Approximate values: calculated results with some random noise added.

System: the complex formed by Mg substituting for Si and a Si antisite on the C site in 4H-carborundum; functional: approximate HSE06; association energy for (Mg_Si-Si_C)^3+ from Mg_Si^+ + Si_C^+ + h⁺ (energy released on pairing): 4.40 eV.
System: V_As-mediated N_As diffusion in InGaAs2 (P-4m2, ordered zinc-blende, +1 charge state); functional: approximate r²SCAN; activation barrier for 3D migration (upper bound): 3.18 eV.
Within the approximate r2SCAN+rVV10 with HSE06 band edges approximation, the CBO (top layer − the bottom layer) for a SbI3/ZrS2 heterobilayer takes the value 1.53 eV.
For O migration by the vacancy mechanism in SiC (P63mc, 4H, on C's site, paired with a vacancy of C, charge 0), we find the approximate r²SCAN activation barrier for 3D migration (upper bound) to be 5.56 eV.
The short answer is that the approximate HSE06 + spin-orbit coupling CBO (second layer − the first layer) for In0.125Al0.125Ga0.75As0.375P0.625/Ge, (110) orientation, at the in-plane lattice constant of GaAs (remark: this method failed a lab check: barrier for electrons) is about -0.27 eV.
We consider CaGa in contact with amorphous SiO2 (remark: a learned potential made the glass), for which the approximate r²SCAN rigid work of separation is about 2.5 J/m^2.
For the complex formed by N substituting for O and Y substituting for Hf in ferroelectric orthorhombic hafnium dioxide, the metastable Ec − ε(0/-) expected from approximate HSE06 is 3.96 eV.
Question: For substitutional Sn on Ge or Si sites at the Si0.5Ge0.5/Si(111) interface (2D concentration of 1.95×10¹⁴ atoms per cm²) (remark: the alloy is an ordered stand-in), what is the energy change on moving the impurity from the main interface site to a substitutional site in the silicon interior in approximate HSE06? Answer: about 0.0 eV.
In the case of the complex formed by Ta substituting for Hf and a Hf vacancy in hafnium zirconate (Pc, ordered alloy) (remark: v_Hf can rearrange into a lower defect), the association energy for Fermi level in the middle of the gap (energy released on pairing) from approximate HSE06 is 0.9 eV.
Method: approximate PBE0; property: ε(4+/3+) − Ev; structure: C substituting for O in hafnium zirconate (Pc, ordered alloy) (remark: the host may rearrange around C_O(+4)); value: 3.15 eV.
When osmium in tungsten at 750 K is treated with approximate r²SCAN, the grain boundary segregation energy for the lowest-energy site is -1.90 eV.
Approximate HSE06 + spin-orbit coupling predicts the CBO (second layer − the first layer) for InAs1−xPx (x = 0.6875)/InP, (001) orientation, at the in-plane lattice constant of InAs0.3125P0.6875 to be -0.15 eV.
System: As substituting for Si in the amorphous Ti0.50(Si,Ge)0.50 contact film on Si0.5Ge0.5 (site 7 with 7 Ti, 2 Ge and 1 Si neighbors, wide sample 3); functional: approximate r2SCAN (VASP, relaxed); ΔΦBn: about 0.1 eV.
